tetragonal Fe4TaTi5 in P4/mmm
functional: ML-r²SCAN
plasma frequency: 3.6 eV

TiCu on top of α-Ga2O3(0001)
functional: ML-r²SCAN with HSE06 band edges
remark: this method failed a lab check
electron barrier: 0.0 eV

BaO-doped PbO glass (22 mol% BaO)
functional: ML-r²SCAN+rVV10
remark: a learned potential made the glass
density: 7.4 g/cm³

AlGaAs (Al content 12.5%)/In0.25Al0.75As0.5Sb0.5 interface grown on AlAs0.25Sb0.75(001)
functional: ML-HSE06 with spin–orbit coupling
remark: this method failed a lab check
hole barrier from the first layer into the second: 0.2 eV

triclinic PrCsTe2 (1-10) in P1, from the bulk band edges
functional: ML-r²SCAN+rVV10
remark: 4f levels left out
ionization potential: 4.3 eV

ZnCdTe (Zn content 6.25%)/InAlSb (In content 43.75%) interface grown on In0.25Al0.75Sb(001)
functional: ML-HSE06 with spin–orbit coupling
remark: this method failed a lab check
hole barrier from the first layer into the second: -0.4 eV

Ag3In on top of GaN(0001)
functional: ML-r²SCAN with HSE06 band edges
remark: this method failed a lab check
electron barrier: 0.8 eV

SnO(001)/tetragonal BaTiO3(100)
functional: ML-r²SCAN+rVV10 with HSE06 band edges
valence offset (film less substrate): 2.4 eV

monoclinic Nb2TaPr9Br18O12 in P21/c
functional: ML-PBEsol+U, on the structure from r²SCAN+rVV10
electronic permittivity: 4.5

Hg3S2Cl2(100)/InP(100)
functional: ML-r²SCAN+rVV10 with HSE06 band edges
valence offset (film less substrate): -1.4 eV

RbKLiAlF6 in R-3, F vacancy
functional: ML-r²SCAN with HSE06 band edges
remark: further charges may be stable
transition level above valence band (+1/0): 7.5 eV

monoclinic Mo2LaCsO8 in C2
functional: ML-r²SCAN
remark: without LO-TO splitting
top optical phonon: 925 cm⁻¹

cubic NbZrCaBaO6 (311) in F-43m
functional: ML-r²SCAN+rVV10
surface energy: 1.5 J/m²

Hf3Ge2 on top of Si(100), with segregated B
functional: ML-r²SCAN
interface energy: 0.7 J/m²

bilayer Ta3WSe8
functional: ML-r²SCAN+rVV10
remark: this method failed a lab check
work of separation: 0.36 J/m²

monoclinic Ge2Si2S6 in Pc
functional: ML-HSE06
electronic permittivity: 5.6

tetragonal ThBe4N4 in P4/nbm, neutral vacancy on the N sublattice, N-rich
functional: ML-r²SCAN
defect formation energy: 4.4 eV

triclinic NbBiS4 in P-1
functional: ML-r²SCAN
hole mass: 1.3 m_e

β-Al1.25Ga0.75O3/β-Ga2O3 on β-Al0.25In0.25Ga1.5O3(−201)
functional: an ML model of a dielectric-dependent hybrid with spin–orbit coupling
remark: this method failed a lab check
hole barrier from the first layer into the second: -0.2 eV

Zn(0001) deposited on spinel-type ZnAl2O4(001)
functional: ML-r²SCAN+rVV10 with HSE06 band edges
electron barrier: 2.4 eV

tetragonal RhFeTiHf in P4mm
functional: ML-r²SCAN
energy of formation: -0.5 eV per atom

Te50Ag30La15Sb5 glass
functional: ML-r²SCAN
remark: a learned potential made the glass
static dielectric constant: 25

hexagonal Ni3Zn2Al4Sc19 in P-62m
functional: ML-r²SCAN
estimated band gap: 0.0 eV

HfTe2–1L HfSe2 interface
functional: ML-r²SCAN+rVV10 with HSE06 band edges
remark: this method failed a lab check
electron barrier: 0.3 eV

rhombohedral SnIn2SrCl6 in R3
functional: ML-r²SCAN+rVV10
hole mass: 2.7 m_e

Mg(0001) deposited on matlockite-type LaOBr(001)
functional: ML-r²SCAN+rVV10
remark: this method failed a lab check
work of separation: 0.2 J/m²

orthorhombic La4O4TeSe in Cmmm
functional: ML-r²SCAN+rVV10
mean electron mass: 1.2 electron masses

monoclinic RhPt3Pd12In4Ti4 in C2/m
functional: ML-r²SCAN
plasma frequency: 2.6 eV

tetragonal ZnMgTe2 in P-4m2, vacancy on the Te sublattice
functional: ML-r²SCAN+rVV10 with HSE06 band edges
remark: further charges may be stable
transition level above valence band (0/-1): 2.1 eV

orthorhombic RhNd2Ge3 (010) in Pmm2
functional: ML-r²SCAN+rVV10
work function: 2.8 eV

monoclinic Ba2GeO4 in P21/c, Fe substituting for Ge
functional: ML-r²SCAN with HSE06 band edges
remark: further charges may be stable
transition level above valence band (0/-1): 2.8 eV

orthorhombic TaO5P in P212121
functional: ML-r²SCAN+rVV10
remark: without LO-TO splitting
top optical phonon: 1208 cm⁻¹